ML-r2SCAN+rVV10 gives NbON (Pbca) a predicted energy band gap of 1.94 eV.
ML-r²SCAN predicts that Ta6Ge3PtN2 (R3, No. 146) has a predicted energy band gap of 0.00 eV.
ML-r²SCAN gives Ni23Co6Mn23C6 (P6_3, No. 173) a predicted energy band gap of 0.00 eV.
ML-r²SCAN gives V4C3S2 (P3m1, No. 156) a predicted energy band gap of 0.00 eV.